Machine-learning estimates for possibly hypothetical materials:

Mn₃BeGe₂ [P2₁2₁2₁, No. 19] was studied in ML-r2SCAN, where its absolute spin polarisation at the Fermi level equals 1.2 %.

Ag₂SnTe₂S [Cmc2₁, No. 36] was studied in ML-r2SCAN+rVV10 and r2SCAN, where its abs(dh) equals 2.60 pC/N.